ML-r2SCAN+U gives La<sub>7</sub>CsTi<sub>8</sub>O<sub>24</sub> (space group Pm-3m) a formation energy per atom of -3.5 eV per atom.